ErCu3S3 in P-3m1, #164 was studied in ML-r²SCAN, where its B_0 equals 90 GPa.